Neural-network predictions for real and hypothetical materials (not first-principles results)

Zn2GaTaO6 in P1 / ML-r2SCAN / mean phonon frequency: 346 cm-1
tetragonal Nb3Al3In8Au2 in P4/mmm, #123 / ML-r2SCAN / states at Fermi level: 0.33 per eV per atom
monoclinic YNiGa(20-1) slab in Cm, #8 / ML-r2SCAN / tensile surface stress averaged over directions: 1.3 N/m
tetragonal Ag4ZrTe4 in I-42m, #121 / ML-r²SCAN+rVV10 and r²SCAN / largest harvesting figure: 0.3 GPa